Rough figures, taken from calculations and perturbed at random.

Evaluating the hole barrier for IrTc/amorphous HfO2 (remark: a learned potential made the glass; doubtful) with approximate r2SCAN with HSE06 band edges gives 3.16 eV.
The approximate r2SCAN with HSE06 band edges functional places the hole barrier for GaAs(100) with a Mo8P5 overlayer (remark: this method failed its lab check) at 0.83 eV.
Result for ZrB2 on ZnTe(001) (remark: this method failed a lab check: a barrier's change between two contacts on one III–V crystal; this method failed a lab check: a barrier's change between two nitrides or other such compounds on Si or Ge), approximate r2SCAN with HSE06 band edges level, hole barrier: about 0.94 eV.
Here the hole barrier for a Cmcm YGe(001) contact to I4mm BaSrTi2O6(100) [perovskite (110)] (remark: this method failed a lab check: a barrier's change between two metals on one substrate) is given by approximate r2SCAN+rVV10 with HSE06 band edges as about 3.3 eV.
Density functional theory with approximate r2SCAN with HSE06 band edges puts the hole barrier for GaAs(100) with a HfNi2Si2 overlayer (remark: this method failed its lab check) at 0.21 eV.
Density functional theory with approximate r2SCAN with HSE06 band edges puts the hole barrier for crystalline Ti3AlN4/amorphous ZrO2, with 7 O/nm² at the interface (remark: a learned potential made the glass; doubtful) at 2.95 eV.
For a P-62m Pd2Si(10-10) contact to P3121 BeF2(10-11) (remark: this method failed a lab check: a barrier's change between two metals on one substrate), the hole barrier expected from approximate r2SCAN+rVV10 with HSE06 band edges is 7.3 eV.
The approximate r2SCAN with HSE06 band edges value of the hole barrier for Ge(110) with a Pt2Ga3 overlayer (remark: this method failed its lab check) is 0.13 eV.
With the approximate r2SCAN+rVV10 with HSE06 band edges functional, the hole barrier for ML MoSSe (S side down) in contact with TiSe2 (remark: this method failed a lab check: a barrier's change between two contacts, against spectra) works out to 0.77 eV.
Applied to amorphous La0.7Be0.3O1.35 on 4H-SiC (remark: a learned potential made the glass), approximate r2SCAN with hybrid band edges gives the hole barrier as 2.00 eV.
We report the approximate r2SCAN with HSE06 band edges hole barrier for GaN(10-10) with a RhAs overlayer (remark: this method failed its lab check) as 2.19 eV.
The approximate r2SCAN with hybrid band edges functional places the hole barrier for amorphous Al0.6Lu0.4O1.5 on GaSb (remark: a learned potential made the glass; this method failed its lab check) at about 3.54 eV.
Q: What is the approximate r2SCAN+rVV10 with HSE06 band edges hole barrier for Pnma Ru4Si3(010) on P-3c1 Mg4Nb2O9(0001) (remark: this method failed a lab check: a barrier's change between two metals on one substrate)? A: about 2.85 eV.
